| Crystal | Symmetry | System | Functional | Valence band maximum below the vacuum level [eV] |
|---|---|---|---|---|
| Ga7As3O18 | P-1 | (10-1) surface, from the bulk band edges | ML-r2SCAN meta-GGA | 8.04 |
| MnSc(PO4)2 | Pmn21 | (100) surface, from the bulk band edges | ML-r²SCAN+U | 8.04 |
| nickel gallium chromium sulfide NiGaCr4S8 | F-43m | (110) slab, from the bulk band edges | ML-HSE06 hybrid DFT | 6.08 |
| rubidium copper cobalt oxide RbCuCoO2 | P21 | (10-1) slab, from the bulk band edges | ML-r²SCAN+U | 3.20 |
| magnesium zinc calcium oxide MgZn2CaO4 | I-42m | (102) slab, from the bulk band edges | ML-HSE06 hybrid DFT | 6.11 |
| SrNbO2N (001) surface | P4mm | from the bulk band edges | ML-r2SCAN meta-GGA | 3.99 |
| BaTe3N8 (101) surface | P42/m | from the bulk band edges | ML-r2SCAN meta-GGA | 5.46 |
| copper gallium telluride CuGaTe2 | I-42d | (211) slab, from the bulk band edges | ML-r2SCAN meta-GGA | 4.67 |
| Ga2O3(OH)2 (001) surface | C2/m | from the bulk band edges | ML-HSE06 hybrid DFT | 8.12 |
| CaAsO2I (203) surface | P21/m | from the bulk band edges | ML-HSE06 hybrid DFT | 6.31 |
| potassium sodium cobalt oxide K3Na2Co5O5 | I4/mmm | (101) slab, from the bulk band edges | ML-HSE06 hybrid DFT | 3.01 |
| strontium calcium magnesium telluride SrCa4Mg2Te7 | P-1 | (001) slab, from the bulk band edges | ML-HSE06 hybrid DFT | 5.08 |
| beryllium molybdenum oxide BeMoO4 | P-1 | (001) slab, from the bulk band edges | ML-HSE06 hybrid DFT | 9.22 |
| AgScO2 | R-3m | (11-20) surface, from the bulk band edges | ML-HSE06 hybrid DFT | 5.46 |
| potassium silver sulfide KAgS | Pnma | (101) slab, from the bulk band edges | ML-r2SCAN meta-GGA | 3.91 |
| Mn2Al3CuWO12 (100) surface | C2/c | from the bulk band edges | ML-r²SCAN+U | 6.12 |